## Fr4Mg3Mo14O14F28 in P-4m2
ML-r2SCAN+U results
hole density of states mass: 6.8 m_e

## YSe3Sn2 in Imma
ML-r2SCAN meta-GGA results
bulk over shear modulus: 2.59

## Ca4Cu3S5 in P6_3/mmc
ML-r2SCAN meta-GGA results
states at Fermi level: 0.154 per eV per atom

## SrGe2O4(100) surface in P2_1/c
ML-r2SCAN meta-GGA results
predicted gap at face: 3.55 eV

## Fe9AuGe2 in I4/mmm
ML-r2SCAN meta-GGA results
least unscreened plasma energy over polarisations: 4.93 eV

## Ni2GaAlS5 in Cm
ML-r2SCAN+rVV10 results
cohesive energy: 4.36 eV/atom

## SiO2(100) (P4_12_12)/cubic BaO(100) interface
ML-r2SCAN+rVV10 with HSE06 band edges results
conduction offset (film less substrate): 1.74 eV

## Na2Zr2Ag4O7 in C2/c
ML-r2SCAN meta-GGA results
highest phonon frequency: 690 cm-1

## Al5As in Cmmm
ML-r2SCAN meta-GGA results
absorption of a small sphere in water (700 to 1350 nm): 1.38 μm²/μm³

## P4132 Ta3Al2C(110) on Im-3 IrSb3(110)
ML-r2SCAN+rVV10 results
interface dipole: -0.15 eV

## NaSrIrH6 in F-43m
ML-r2SCAN shifted to the HSE06 gap results
direct absorption at 589 nm: 0.0 per μm

## Mn2Be2CuSnSe5 in Cmc2_1
ML-r2SCAN shifted to the HSE06 gap results
onset of direct absorption at 10 per μm: 2.55 eV

## Ca2NdTaO6 in P21
ML-r2SCAN meta-GGA results
formation energy with spin-orbit coupling: -3.42 eV/atom

## Co6ZnGa5 in P-3m1
ML-r2SCAN meta-GGA results
size of the spin polarisation at Fermi level: 0.0 %

## BaAgGe in Imm2
ML-r2SCAN meta-GGA results
absorption of a small sphere in water (700 to 1350 nm): 3.57 μm²/μm³

## SrNdCu2 in P4/mmm
ML-r2SCAN meta-GGA results
reflectance (650 nm): 43.6 %

## CoGeN2 in P3m1
ML-r2SCAN meta-GGA results
cohesive energy: 4.52 eV/atom

## Bi2SeS2 in I4_1md
ML-r2SCAN+SOC results
r2SCAN gap with the coupling: 0.42 eV

## TaHf5Mo2 in I4/mmm
ML-r2SCAN meta-GGA results
interband ε2 (3 eV): 16.1

## La2Pt4SnGe3 in P-4m2
ML-r2SCAN meta-GGA results
rms Fermi velocity: 5.28 ×10⁵ m/s

## Cs2MgSnSe4 in I-42m
ML-r2SCAN+rVV10 results
predicted band gap with spin-orbit coupling: 2.40 eV

## La2ZnNiS5 in Ima2
ML-r2SCAN+rVV10 results
transverse sound speed: 2.53 km/s

## rhombohedral Al2O3(01-12)/tetragonal AgGaS2(101) interface
ML-r2SCAN+rVV10 with HSE06 band edges results
conduction offset (film less substrate): 3.16 eV

## Sc4SnGaN in Cmcm
ML-r2SCAN meta-GGA results
cohesive energy with spin-orbit coupling: 4.92 eV/atom